# Neural-network predictions for real and hypothetical materials

| Crystal | Space group | System | Method | Remark | Result |
|---|---|---|---|---|---|
| Ba6Ru3O10 | C2/m | - | ML-r2SCAN+rVV10 | - | bulk modulus B 107 GPa |
| Si0.90625Ge0.0625Sn0.03125/SiGe (Ge content 68.75%) interface (substrate: In0.25Ga0.75As(001)) | - | - | ML-HSE06 + SOC | this method failed a lab check | valence band offset of Si0.90625Ge0.0625Sn0.03125 with respect to Si0.3125Ge0.6875 -0.28 eV |
| hafnium nitride (100)–ML bismuth oxyiodide interface | - | - | ML-r2SCAN+rVV10 | - | work of adhesion W_adh for rigid separation 0.96 J/m^2 |
| MgHgCd2Se4 | I-42m | La dopant on a Hg site (La_{Hg}), in the growth that favours it most | ML-r2SCAN+rVV10 with HSE06 band edges | further charges may be stable | formation energy with the Fermi level at midgap 1.09 eV |
| Cu3Au(111) on SrF2(111) (fluorite structure) | - | - | ML-r2SCAN+rVV10 with HSE06 band edges | - | Schottky barrier Φ_n 3.80 eV |
| aluminum antimonide/InAsP (P content 56.25%) interface (substrate: In0.125Al0.875Sb(001)) | - | - | ML-HSE06 + SOC | this method failed a lab check | conduction band offset of InAs0.4375P0.5625 with respect to AlSb -1.23 eV |
| amorphous Ti0.9Er0.1O1.95 on GaN | - | - | ML-r2SCAN with hybrid band edges | a learned potential made the glass; this method failed a lab check; 4f levels left out | conduction-band offset ΔE_c (Ti0.9Er0.1O1.95 minus GaN) 0.65 eV |
| Pt5ZnAl2 | Pbam | - | ML-r2SCAN | - | unscreened plasma frequency 2.69 eV |